compound, space group, theory, DOS at EF with SOC [per eV per atom]
La3NiZn3, R-3m, ML-DFT (r2SCAN), 0.80
Sr3Mn4Ga7, C2/m, ML-DFT (r2SCAN), 0.384
Sn7Sb11P8, P3m1, ML-DFT (r2SCAN), 0.168
WRh6Au, P4/mmm, ML-DFT (r2SCAN), 0.83
Sc6IrSe2, P-62m, ML-DFT (r2SCAN), 0.88
LaPdAl9, P6_3/mmc, ML-DFT (r2SCAN), 0.370
Bi3Sn, Cmcm, ML-DFT (r2SCAN), 0.467
BaMgSn3, Cmcm, ML-DFT (r2SCAN), 0.357
Sr2Ni2Ga3, C2/m, ML-DFT (r2SCAN), 0.448
Sr2RhAg3Ge4, P-4m2, ML-DFT (r2SCAN), 0.499
Zn2Ga8Ag, Cmmm, ML-DFT (r2SCAN), 0.328
AgIn4, P2_1/c, ML-r²SCAN+rVV10, 0.387